| Crystal | Functional | Remark | Estimated gap with tail states [eV] |
|---|---|---|---|
| amorphous Si73Y17Sr10 oxide | ML-HSE06 | a learned potential made the glass | 5.75 |